# A fitted model's guesses for real and hypothetical materials (not calculations)

Q: What does ML-r2SCAN+rVV10 give for MgCu2-type ScNi2(111)/trigonal ZrSe2(0001) (remark: this method failed a lab check)?
A: The work of separation is 1.82 J/m².